Estimates, from a fitted model

# ML-estimated electrical resistivity [μΩ cm]; ML-estimated volume modulus [GPa]; ML-estimated enthalpy of formation [eV/atom]; ML-estimated room-temperature thermal conductivity [W/(cm K)]
CoV2, 80 202 -0.15 0.167
BiMnS, 260 37.4 -0.51 0.0270
Pb13Sr3Yb4, 53 39.4 -0.53 0.147
PrCr2Ge2C, 160 123 -0.41 0.056
Al6Eu, 72 62 -0.25 0.140
AsGdY, 160 69 -1.24 0.058
Y3C3.92Os0.08, 120 125 -0.45 0.0469
Ni3OTe3, 62 69 -0.41 0.135
CoGe2Pr, 52 105 -0.67 0.166
LaP2Rh2, 90 140 -1.16 0.121
CrMgPt, 46 127 -0.46 0.211
Ge2Mn, 90 93 -0.07 0.106
As0.2Sb0.8, 80 41.9 -0.03 0.065
Co2CuSe4, 270 100 -0.38 0.0375
Ba0.2ZrGePt0.8, 220 135 -1.04 0.0345
AsCeCoO3Y, 330 115 -2.69 0.0217
InLuNi2, 22 115 -0.46 0.356
Sr2Ni2Au, 36 54 -0.29 0.187
HfFe2Ge2, 200 163 -0.41 0.0385
Sr0.99Ca0.01MoO3, 11 183 -2.55 0.64
Eu0.8Ce0.2RhSi, 130 98 -0.93 0.0344
La8Ta7Fe3 [P6/mmm], 190 65 0.02 0.0196
Rh5Si3, 80 222 -0.79 0.110
MnO2Pd, 14 153 -1.43 0.369